Na2InGaO4 (P42/m) | ML-HSE06 | electronic polarizability: 10 Å³ per formula unit
LuYSi2O7 (C2), T = 300 K | ML-r2SCAN | heat-capacity-weighted phonon–phonon linewidth in per cent of frequency: 1.8
Nb3Ga2 on a GaN(0001) substrate | ML-r2SCAN with HSE06 band edges (remark: this method failed a lab check) | Schottky barrier height for holes: 2.5 eV
YLi3 (R-3m) | ML-r2SCAN | D(EF): 0.60 per eV per atom
Al4Ge2C (I4/mmm) | ML-r2SCAN | solar absorptance of an opaque sample: 52 %
Ca3Zr2S7 (Pnma) | ML-r2SCAN | r²SCAN energy gap without spin-orbit interaction: 1.6 eV
ordered Mg1.5Zn1.5AlSb3 (Pmn2_1) | ML-r2SCAN+rVV10 | atomisation energy per atom: 2.7 eV/atom
Sc4GeTeNb2 (P2/m) | ML-r2SCAN | stiffness matrix element C44: 54 GPa